Properties predicted by machine learning for known or invented materials (not simulated directly).

Formula, Theory, Grain boundary segregation free energy [eV]
Sb impurity in W at T = 650 K, ML-r2SCAN meta-GGA, -1.8
Ba in Al at 850 K, ML-r2SCAN meta-GGA, -2.2
C impurity in W at T = 550 K, ML-r2SCAN meta-GGA, -2.8
Zn impurity in Ag at T = 750 K, ML-r2SCAN meta-GGA, -0.1
S impurity in Al at T = 450 K, ML-r2SCAN meta-GGA, -1.1
Hg in Ag at 600 K, ML-r2SCAN meta-GGA, -0.1
In impurity in Ru at T = 600 K, ML-r2SCAN meta-GGA, -0.7
I impurity in Ag at T = 400 K, ML-r2SCAN meta-GGA, -0.7
Re impurity in Cu at T = 750 K, ML-r2SCAN meta-GGA, -0.3
O impurity in Ni at T = 500 K, ML-r2SCAN meta-GGA, -1.3
Nb impurity in Ru at T = 900 K, ML-r2SCAN meta-GGA, -0.3
Ta impurity in Au at T = 650 K, ML-r2SCAN meta-GGA, -0.2